Estimates, from a fitted model

For each compound: ML-estimated enthalpy of formation ΔH_f [eV per atom]; ML-estimated thermal conductivity [W/m·K]; ML-estimated highest optical mode frequency [meV]; ML-estimated linear thermal expansion coefficient [ppm/°C]
Er6Zn13Rh24 is -0.57 34.8 32.4 10.9
HoZnB5O10 is -2.8 5.7 162 5.6
Rh2NdGe is -0.9 15.7 29.6 11.0
Tb5Ga3 is -0.62 2.48 22.1 13.1
TiCuO3 is -2.3 4.08 96.5 7.8
KMnO3 is -1.8 2.77 94.3 21.0
Be2SeO is -1.8 19.5 92.9 9.2
RbIF4 is -2.0 0.69 66.1 38.9